ML-r²SCAN + SOC gives Cs3(Al12H12)Br (space group R-3m, no. 166) a conduction spin splitting coefficient α of 0.0000 eV Å.
ML-r²SCAN + SOC gives YInS3 (space group Pnma, no. 62) a conduction spin splitting coefficient α of 0.0000 eV Å.